Machine-learning estimates (not calculations).

Calculations on the cesium sodium aluminum fluoride Cs$_2$NaAlF$_6$ (space group P-1) with ML-r²SCAN yield a hole effective mass of 17.2 m₀.

Calculations on the orthorhombic Sr$_2$Nb$_2$O$_7$ (010)/cubic Ge (111) interface with ML-r²SCAN+rVV10 with HSE06 band edges yield a barrier height for holes going from Sr$_2$Nb$_2$O$_7$ to Ge of -3.79 eV.

Calculations on rhombohedral CuAlO$_2$ (01-12) on a cubic LiBr (100) substrate with ML-r²SCAN+rVV10 (remark: this method failed a lab check) yield a work of separation per unit area of 0.46 J/m2.

Calculations on the (0 1 0) surface plane of copper gallium zirconium sulfide CuGaZrS$_3$ (space group Cmcm) with ML-r²SCAN+rVV10 yield an E$_{surf}$ of 0.27 J/m2.